Output of a DFT surrogate for possibly hypothetical materials (not simulated directly):

Calculations on a tetragonal Ta2Se(001) contact on monoclinic ZrS3(001) with ML-r²SCAN+rVV10 with HSE06 band edges (remark: this method failed a lab check) yield an electron barrier of 0.05 eV.
Calculations on hexagonal Ti3O (10-12) [P6222, no. 180] with ML-r²SCAN yield a work function of 3.49 eV.
With ML-HSE06 with spin-orbit coupling where it matters, over all directions, we obtain for Cd3In3Sb2PTe3 [Cm] (carriers: electrons) a mean electron effective mass of 0.073 m_e.
With ML-r²SCAN+rVV10, we obtain for body-centered tetragonal In(110)/hexagonal Ti5Si3(10-11), fit 3 (remark: this method failed a lab check) a work of separation of 2.40 J/m².
Calculations on a N vacancy defect (Vac_N) in hexagonal B3C3N2 [P-6m2, no. 187] with ML-HSE (remark: further charges may be stable) yield a transition level above valence band (0/-1) of 1.71 eV.
Calculations on Al(001) on Pb-ended PbTiO3(100) (tetragonal perovskite structure) with ML-r²SCAN+rVV10 with HSE06 band edges yield an electron barrier of 0.89 eV.
Calculations on the PdBi2–1L ZrSe3 interface with ML-r²SCAN+rVV10 yield a unrelaxed work of separation of 0.64 J/m².
Calculations on cubic Na7PrBi23 (110) [F-43m, no. 216] with ML-r²SCAN yield a work function of 3.84 eV.